Rough figures, taken from calculations and perturbed at random.

We consider a Sc2Pt/Si(111) stack (remark: this method failed its lab check), for which the approximate r2SCAN with HSE06 band edges Schottky barrier Φ_p is about 1.1 eV.
Approximate r2SCAN with HSE06 band edges puts the Schottky barrier Φ_p for a V3Sb/Ga2AsSb(001) stack (remark: this method failed its lab check) at about 0.0 eV.
The approximate r2SCAN with HSE06 band edges result for the Schottky barrier Φ_p of a PtZn/Si(001) stack (remark: this method failed its lab check) is 0.54 eV.
[approximate r2SCAN+rVV10 with HSE06 band edges] The Schottky barrier Φ_p for a Pnnm NiSb2(110) contact on F-43m VFeSb(110) (remark: this method failed a lab check: a barrier's change between two metals on one substrate) is 0.45 eV.
Within approximate r2SCAN with hybrid band edges, the valence band offset (barrier for holes) for an a-Mg0.8Ba0.2O gate dielectric on monolayer WS2 (remark: a learned potential made the glass; this method failed its lab check) comes to 0.27 eV.
The value we adopt for the approximate r2SCAN with HSE06 band edges Schottky barrier Φ_p of a TaIr3/CdTe(001) stack (remark: this method failed its lab check) is 0.53 eV.
In this work, the Schottky barrier Φ_p for Sc3Si5 on Si(001), with segregated As (remark: this method failed its lab check) at the approximate r2SCAN with HSE06 band edges level is about 1.67 eV.
With exchange and correlation described by approximate r2SCAN with HSE06 band edges, the Schottky barrier Φ_p for a Re/InAlAs2(110) stack (remark: this method failed a lab check: a barrier's change between two contacts on one III–V crystal; this method failed a lab check: a barrier's change between two nitrides or other such compounds on Si or Ge) is 1.52 eV.
If you need the Schottky barrier Φ_p for monolayer arsenene contacted by Zn(10-10) (remark: this method failed a lab check: a barrier's change between two contacts, against spectra), approximate r2SCAN+rVV10 with HSE06 band edges gives about 1.06 eV.
What does approximate r2SCAN with HSE06 band edges give for the Schottky barrier Φ_p of a WSi2/Si(001) stack, with interfacial Cl (remark: this method failed its lab check)? about 0.7 eV.
System: monolayer α-In2Se3 (tetrahedral In down) contacted by TaN(110) (remark: the sheet didn't stay whole; this method failed a lab check: a barrier's change between two contacts, against spectra); functional: approximate r2SCAN+rVV10 with HSE06 band edges; Schottky barrier Φ_p: about 1.00 eV.
Property: Schottky barrier Φ_p; system: a Cmcm Fe3Al2Si4(001) contact on I41/amd LuVO4(100) (remark: this method failed a lab check: a barrier's change between two metals on one substrate); approximate r2SCAN+rVV10 with HSE06 band edges value: about 4.20 eV.
Within approximate r2SCAN with HSE06 band edges, the Schottky barrier Φ_p for a-HfO2 covered by Rh3Mo (remark: a learned potential made the glass; doubtful) comes to about 3.33 eV.
Approximate r2SCAN+rVV10 with HSE06 band edges Schottky barrier Φ_p for a Pnma PdSi(011) contact on Fdd2 Sr3P4(010) (remark: this method failed a lab check: a barrier's change between two metals on one substrate): 0.37 eV.
